Surrogate-model predictions for materials that may not exist.

Bi2SnBa4(103) surface (I-42d) | ML-r2SCAN+rVV10 | surface energy: 0.60 J/m2
amorphous Ni74B19Hf7 | ML-r²SCAN (remark: a learned potential made the glass) | per-atom formation energy: -0.18 eV per atom
amorphous Sb29Te22Se22Ga16As11 | an ML model of a learned potential | volumetric mass density: 5.47 g/cc
MnBi2Cs2S5 (Pnma) | ML-r2SCAN+rVV10 | electron effective mass m*: 0.56 m₀
SnBaLi2Te4 (P-43m) | ML-r2SCAN+rVV10 | directionally averaged lattice thermal conductivity κ_l at 300 K for a monoisotopic composition (Peierls–Boltzmann equation, r2SCAN): 1.22 W m-1 K-1
nickel(II) pyrovanadate (Fdd2), single Ni ↔ V site swap, charge: 0 | ML-r²SCAN | E_f (close antisite pair): 2.58 eV
film of MgI2(0001) [P-3m1] on Zr(0001) [P63/mmc] | ML-r2SCAN+rVV10 (remark: this method failed a lab check) | interfacial work of separation: 0.79 J/m2
LaPt2 on Ge(110) | ML-r2SCAN with HSE06 band edges (remark: this method failed a lab check) | electron Schottky barrier: 0.57 eV
InAlSb (In fraction 0.625)/In0.5Al0.25Ga0.25Sb (substrate: GaSb(001)) | ML-HSE06+SOC (remark: this method failed a lab check) | ΔE_c (In0.5Al0.25Ga0.25Sb relative to In0.625Al0.375Sb): -0.13 eV
Cu2GeS3(010) [Cc]/SiS2(100) [Ibam] heterojunction, fit 4 | ML-r2SCAN+rVV10 with HSE06 band edges | ΔE_v (Cu2GeS3 relative to SiS2): 1.64 eV
amorphous Al2O3-La2O3-P2O5-SiO2 (molar ratio 70.9:18.4:4.9:5.8) | ML-r2SCAN with HSE06's shift (remark: a learned potential made the glass; this method failed a lab check) | estimated Tauc band gap: 6.37 eV
Lu2Ba3O6(010) surface (Cmce) | ML-r²SCAN | IP: 3.91 eV